Machine-learning estimates, not calculations

Crystal; Theory; Remark; Work of separation [J/m²]
tetragonal CuAl₂ (211) grown on α-Li₃N (112̄0); surrogate r2SCAN+rVV10; this method failed a lab check: work of separation; 2.15
R-3m PtTe(0001) on I-42d AgInS2(101); surrogate r2SCAN+rVV10; this method failed a lab check: work of separation; 0.41